Machine-learning estimates, not calculations

monoclinic zirconia (P2_1/c), Si replacing Zr adjacent to Ba replacing Zr by surrogate HSE (remark: shallow levels aren't counted) -> transition level above valence band (+1/0) 0.6 eV
beta-silicon nitride, interstitial Fe adjacent to C replacing Si by ML-predicted HSE (remark: shallow levels aren't counted) -> transition level above valence band (-3/-4) 5.73 eV
zinc-blende SiGe, O replacing Si adjacent to B replacing Si, ordered alloy structure by ML-estimated HSE (remark: shallow levels aren't counted) -> transition level above valence band (0/-1) 0.67 eV
InGaZnO4 (P2/m), Be on In's site next to Sr on Zn's site, an ordered alloy by estimated HSE (remark: shallow levels aren't counted) -> transition level above valence band (+2/+1) 0.12 eV
beta-gallium oxide, interstitial F adjacent to C replacing O by ML-estimated HSE (remark: shallow levels aren't counted) -> transition level above valence band (+1/0) 2.76 eV
monoclinic hafnium oxide (P2_1/c), interstitial Mn adjacent to P replacing Hf by estimated HSE (remark: shallow levels aren't counted) -> transition level above valence band (-2/-3) 5.29 eV
cubic scandium oxide (Ia-3), Ti replacing Sc adjacent to Sr replacing Sc by ML-predicted HSE (remark: shallow levels aren't counted) -> transition level above valence band (0/-1) 4.31 eV
diamond-cubic germanium (Fd-3m), Zn at a substitutional site adjacent to Al at a substitutional site by estimated HSE (remark: shallow levels aren't counted) -> transition level above valence band (-1/-2) 0.28 eV
hexagonal gallium nitride, Ni replacing Ga adjacent to C replacing N by ML-estimated HSE (remark: shallow levels aren't counted) -> transition level above valence band (+2/0) 0.69 eV
tetragonal strontium titanate, Mg replacing Ti adjacent to Ag replacing Sr by estimated HSE (remark: shallow levels aren't counted) -> transition level above valence band (+1/0) 0.48 eV
α-alumina (R-3c), Cu replacing Al adjacent to Cd replacing Al by ML-HSE (remark: shallow levels aren't counted) -> transition level above valence band (0/-1) 1.2 eV
wurtzite aluminum nitride, Mn replacing Al adjacent to Ba replacing Al by ML-predicted HSE (remark: shallow levels aren't counted) -> transition level above valence band (-1/-2) 3.27 eV
hexagonal boron nitride, O replacing N adjacent to La replacing B by ML-HSE (remark: shallow levels aren't counted) -> transition level above valence band (+1/0) 3.66 eV
HZO (Pc), interstitial F adjacent to Ti replacing Hf, ordered alloy structure by ML-predicted HSE (remark: shallow levels aren't counted) -> transition level above valence band (-1/-2) 3.86 eV
calcium fluoride (Fm-3m), Y replacing Ca adjacent to Si replacing F by ML-predicted HSE (remark: shallow levels aren't counted) -> transition level above valence band (+2/+1) 4.13 eV
rutile germanium dioxide, vacancy on the O sublattice adjacent to Ti replacing Ge by ML-predicted HSE (remark: shallow levels aren't counted) -> transition level above valence band (+2/0) 2.64 eV